crystal & space group & case & theory & remark & result \\
\hline
CaMn2O4 & P21/c & - & ML-r2SCAN+U+rVV10 & - & Young's modulus 186 GPa \\
CaBi2Ta2O9 & Cmc21 & Pb on Bi's site, in the growth that favours it most & ML-r2SCAN with HSE06 band edges & further charges may be stable & E_f(q = +1, EF = E_VBM) -0.10 eV \\
Na2BeS2 & Ibam & - & ML-r2SCAN shifted to the HSE06 gap & - & direct absorption onset at α = 10 μm⁻¹ 5.39 eV \\
Ta3NbV4ReMo2 & P4/mmm & - & ML-r²SCAN & - & net magnetization 0.022 T \\
Na2Co3V2O8(OH)2 & C2/m & evaluated at temperature T = 300 K & ML-r2SCAN+U & - & κ_lat (c axis) 3.35 W m⁻¹ K⁻¹ \\
SrTa4Al6 & P-6m2 & - & ML-r²SCAN & - & Debye characteristic temperature 383 K \\
C2H10NiN8O4 & P-1 & - & ML-r2SCAN+rVV10 & - & volumetric mass density 2.05 g/cm3 \\
Cs2Ta4O11 & R-3c & - & ML-r²SCAN & - & electron eff. mass (ab plane) 3.7 m_0 \\